| Crystal | Symmetry | System | Method | Remark | Result |
|---|---|---|---|---|---|
| tetragonal SrTiN<sub>2</sub>(001) grown on rhombohedral ZnTiO<sub>3</sub>(10-14) | - | - | ML-r2SCAN+rVV10 | this method failed a lab check | work of separation 0.9 J/m² |
| ordered In<sub>0.25</sub>Ga<sub>1.75</sub>O<sub>3</sub> | No. 2 | Si on the Ga site | ML-r2SCAN with HSE06 band edges | further charges may be stable | transition level above valence band (+1/0) 3.9 eV |